Q: What does ML-r2SCAN give for a neutral tungsten-site vacancy (V_{W}) in Sn2 W1 in Fddd, orthorhombic (in the tungsten-rich limit)?
A: The formation energy is 0.65 eV.

Task: estimate the ML-r²SCAN+rVV10 result for a neutral germanium-site vacancy (V_{Ge}) in Ag2 Ge1 Te3 in Imm2, orthorhombic (in the germanium-rich limit).
Answer: formation energy 1.02 eV

Task: estimate the ML-r2SCAN result for a neutral silver-site vacancy (V_{Ag}) in Ag4 Ba2 C2 Hg1 S8 Se1 in I222, orthorhombic (in the silver-rich limit).
Answer: formation energy 0.17 eV

Q: What does ML-r²SCAN+rVV10 give for a neutral tin-site vacancy (V_{Sn}) in Cu1 Pt2 Sn4 in R3̄m, rhombohedral (in the tin-rich limit)?
A: The formation energy is 1.38 eV.

Q: What does ML-r2SCAN give for a neutral oxygen-site vacancy (V_{O}) in Ba3 Ir6 K1 O19 in P4/mmm, tetragonal (in the oxygen-rich limit)?
A: The formation energy is 0.41 eV.

Task: estimate the ML-r²SCAN+U result for a neutral calcium-site vacancy (V_{Ca}) in Ca1 Cr1 O7 P2 in Cc, monoclinic (in the calcium-rich limit).
Answer: formation energy 6.37 eV

Task: estimate the ML-r2SCAN result for a neutral palladium-site vacancy (V_{Pd}) in Al1 Pd2 Y6 in Immm, orthorhombic (in the palladium-rich limit).
Answer: formation energy 2.32 eV

Q: What does ML-r2SCAN give for a neutral indium-site vacancy (V_{In}) in In16 Pt15 Th16 in I4̄3m, cubic (in the indium-rich limit)?
A: The formation energy is 2.29 eV.

Task: estimate the ML-r²SCAN+rVV10 result for a neutral calcium-site vacancy (V_{Ca}) in Ca1 Rb2 S4 Sn2 in C2/m, monoclinic (in the calcium-rich limit).
Answer: formation energy 6.11 eV

Task: estimate the ML-r2SCAN result for a neutral cadmium-site vacancy (V_{Cd}) in Cd1 P2 Sn2 in I4₁/amd, tetragonal (in the cadmium-rich limit).
Answer: formation energy 1.73 eV

Q: What does ML-r²SCAN+rVV10 give for a neutral Fe vacancy in Y2Fe in P-3m1 (Fe-rich)?
A: The formation energy is 0.54 eV.

Q: What does ML-r²SCAN+U give for a neutral oxygen-site vacancy (v_{O}) in O10 Te1 V2 Zn3 in P2₁/c, monoclinic (in the oxygen-rich limit)?
A: The formation energy is 3.50 eV.

Task: estimate the ML-r2SCAN result for a neutral carbon-site vacancy (v_{C}) in V₂GaC MAX phase (in the carbon-rich limit).
Answer: formation energy 2.45 eV

Task: estimate the ML-r2SCAN result for a neutral rhodium-site vacancy (V_{Rh}) in Mn1 Rh3 in Pm3̄m, cubic (in the rhodium-rich limit).
Answer: formation energy 1.88 eV

Q: What does ML-r2SCAN give for a neutral nitrogen-site vacancy (V_{N}) in Cs1 N4 Nb1 W1 in R3̄m, rhombohedral (in the nitrogen-rich limit)?
A: The formation energy is 2.67 eV.

Task: estimate the ML-PBEsol result for a neutral indium-site vacancy (V_{In}) in Ba1 Ga1 In2 Sn1 in Imm2, orthorhombic (in the indium-rich limit).
Answer: formation energy 0.45 eV